Machine-learning estimates, not calculations

At the ML-predicted r2SCAN+rVV10 level, hexagonal WN(10-10) grown on cubic V3Si(100) shows a work of separation of 3.5 J/m². At the ML-predicted r2SCAN+rVV10 level, hexagonal Nb3S4(10-10) grown on cubic TlCl(110) (remark: this method failed a lab check: work of separation) shows a work of separation of 1.1 J/m². According to ML-predicted r2SCAN+rVV10, cubic TmTl(110) grown on cubic HgPo(110) has a work of separation of 1.9 J/m². At the ML-predicted r2SCAN+rVV10 level, hexagonal BaAg5(10-10) grown on cubic Ni(111) shows a work of separation of 2.3 J/m².